Machine-learning estimates (not first-principles results):

When P4/nmm TaMoN(001) on P42/nmc HfO2(100) is calculated with ML-r2SCAN+rVV10 with HSE06 band edges (remark: this method failed a lab check), the n-type Schottky barrier height is 1.73 eV.
When Fd-3m LuRh2(110) on Pm-3m BaSnO3(110) is calculated with ML-r2SCAN+rVV10 with HSE06 band edges (remark: this method failed a lab check), the n-type Schottky barrier height is -0.51 eV.
We ran ML-r2SCAN+rVV10 with HSE06 band edges on a CuAu (101) (P4/mmm)/AgIn5Se8 (001) (P-42m) stack (remark: this method failed a lab check) and found that its n-type Schottky barrier height is -0.07 eV.
We ran ML-r2SCAN+rVV10 with HSE06 band edges on P63/mmc Ti3Al(0001) on R-3m RbDyS2(11-20) (remark: this method failed a lab check; 4f levels left out) and found that its n-type Schottky barrier height is 0.26 eV.
We ran ML-r2SCAN+rVV10 with HSE06 band edges on a ZrB2 (11-20) (P6/mmm)/Sc4C3 (100) (I-43d) stack (remark: this method failed a lab check) and found that its n-type Schottky barrier height is 0.66 eV.
When a TiAl (101) (P4/mmm)/BaTiO3 (110) (P4mm) stack, lattice match 2 is calculated with ML-r2SCAN+rVV10 with HSE06 band edges (remark: this method failed a lab check), the n-type Schottky barrier height is -0.02 eV.
We ran ML-r2SCAN+rVV10 with HSE06 band edges on a Ni3Sn4 (100) (C2/m)/La2Hf2O7 (110) (Fd-3m) stack (remark: this method failed a lab check) and found that its n-type Schottky barrier height is 2.20 eV.
When a Mo2C (010) (Pbcn)/ZnSb (010) (Pbca) stack is calculated with ML-r2SCAN+rVV10 with HSE06 band edges (remark: this method failed a lab check), the n-type Schottky barrier height is 0.55 eV.
We ran ML-r2SCAN+rVV10 with HSE06 band edges on an Al (111) (Fm-3m)/Cu2CdSnTe4 (101) (I-42m) stack (remark: this method failed a lab check) and found that its n-type Schottky barrier height is 0.17 eV.
We ran ML-r2SCAN+rVV10 with HSE06 band edges on a Cu (100) (Fm-3m)/GeTe (11-20) (R3m) stack (remark: this method failed a lab check) and found that its n-type Schottky barrier height is 0.55 eV.
We ran ML-r2SCAN+rVV10 with HSE06 band edges on an Au (111) (Fm-3m)/Sr3SiO5 (101) (P4/ncc) stack (remark: this method failed a lab check) and found that its n-type Schottky barrier height is 3.37 eV.
We ran ML-r2SCAN+rVV10 with HSE06 band edges on a LaTe (100) (Fm-3m)/GeSb2Te4 (0001) (R-3m) stack (remark: this method failed a lab check) and found that its n-type Schottky barrier height is -0.29 eV.
When a Ta (100) (Im-3m)/Lu2O3 (100) (Ia-3) stack is calculated with ML-r2SCAN+rVV10 with HSE06 band edges (remark: this method failed a lab check), the n-type Schottky barrier height is 1.24 eV.
When a Mg (10-11) (P63/mmc)/ScVO4 (101) (I41/amd) stack is calculated with ML-r2SCAN+rVV10 with HSE06 band edges (remark: this method failed a lab check), the n-type Schottky barrier height is 0.24 eV.
We ran ML-r2SCAN+rVV10 with HSE06 band edges on a NbN (100) (Fm-3m)/Al2O3 (100) (C2/m) stack (remark: this method failed a lab check) and found that its n-type Schottky barrier height is 1.66 eV.
When an Al (111) (Fm-3m)/CuInO2 (11-20) (R-3m) stack is calculated with ML-r2SCAN+rVV10 with HSE06 band edges (remark: this method failed a lab check), the n-type Schottky barrier height is 0.14 eV.
We ran ML-r2SCAN+rVV10 with HSE06 band edges on a Ti5Si4 (001) (P41212)/NdSF (001) (P4/nmm) stack (remark: this method failed a lab check; 4f levels left out) and found that its n-type Schottky barrier height is -0.19 eV.
When a Pd13Te3 (100) (Fd-3m)/BaZrO3 (100) (Pm-3m) stack is calculated with ML-r2SCAN+rVV10 with HSE06 band edges (remark: this method failed a lab check), the n-type Schottky barrier height is 2.05 eV.
We ran ML-r2SCAN+rVV10 with HSE06 band edges on a TaIr3 (100) (Pm-3m)/ScNiSb (110) (F-43m) stack (remark: this method failed a lab check) and found that its n-type Schottky barrier height is 0.28 eV.
When P4/nmm TaMoN(001) on Fm-3m CaO(100) is calculated with ML-r2SCAN+rVV10 with HSE06 band edges (remark: this method failed a lab check), the n-type Schottky barrier height is 1.36 eV.
We ran ML-r2SCAN+rVV10 with HSE06 band edges on a Zr2InN (0001) (P63/mmc)/CaAl4O7 (11-1) (C2/c) stack (remark: this method failed a lab check) and found that its n-type Schottky barrier height is 1.22 eV.
We ran ML-r2SCAN+rVV10 with HSE06 band edges on P63/mmc Mo2GaC(0001) on Fm-3m Ba2MgWO6(111) (remark: this method failed a lab check) and found that its n-type Schottky barrier height is 0.51 eV.
When P6/mmm YCu5(10-10) on F-43m BP(100) is calculated with ML-r2SCAN+rVV10 with HSE06 band edges (remark: this method failed a lab check), the n-type Schottky barrier height is 1.09 eV.
When Pm-3m Sc3InN(100) on F-43m InAs(110) is calculated with ML-r2SCAN+rVV10 with HSE06 band edges (remark: this method failed a lab check), the n-type Schottky barrier height is -0.39 eV.
When a ZrTe3 (001) (P21/m)/VFeSb (110) (F-43m) stack is calculated with ML-r2SCAN+rVV10 with HSE06 band edges (remark: this method failed a lab check), the n-type Schottky barrier height is 0.71 eV.
When Im-3m K(110) on P-62m SrAs(10-10) is calculated with ML-r2SCAN+rVV10 with HSE06 band edges (remark: this method failed a lab check), the n-type Schottky barrier height is -0.12 eV.
When an Au (110) (Fm-3m)/TiPtSn (110) (F-43m) stack is calculated with ML-r2SCAN+rVV10 with HSE06 band edges (remark: this method failed a lab check), the n-type Schottky barrier height is 0.79 eV.
When an IrGe (001) (Pnma)/SrO (100) (Fm-3m) stack, lattice match 2 is calculated with ML-r2SCAN+rVV10 with HSE06 band edges (remark: this method failed a lab check), the n-type Schottky barrier height is 1.67 eV.
When a La10Si8O3 (10-10) (P6/mmm)/BaSrTi2O6 (110) (I4mm) [perovskite (100)] stack is calculated with ML-r2SCAN+rVV10 with HSE06 band edges (remark: this method failed a lab check), the n-type Schottky barrier height is 0.09 eV.
When a RuAl (110) (Pm-3m)/AgI (110) (F-43m) stack is calculated with ML-r2SCAN+rVV10 with HSE06 band edges (remark: this method failed a lab check), the n-type Schottky barrier height is 0.77 eV.
We ran ML-r2SCAN+rVV10 with HSE06 band edges on a SrTl (111) (Pm-3m)/ZnSnAs2 (110) (I-42d) stack (remark: this method failed a lab check) and found that its n-type Schottky barrier height is 0.14 eV.
We ran ML-r2SCAN+rVV10 with HSE06 band edges on Fd-3m ScNi2(100) on Pbca PtSe2(001) (remark: this method failed a lab check) and found that its n-type Schottky barrier height is 0.51 eV.